Surrogate-model predictions

{"formula": "NiF2(100) (P4_2/mnm)/InSb(111)A (F-43m) interface", "xc": "surrogate r²SCAN+rVV10", "ideal work of separation [J/m²]": 0.4}